{"compound": "monolayer PdSe2 contacted by Ru(10-11)", "method": "ML-r²SCAN+rVV10", "unrelaxed W_sep [J m⁻²]": 4.43}
{"compound": "SnRb2Te3O12", "space_group": "R-3m", "method": "ML-HSE06", "estimated band gap [eV]": 2.78}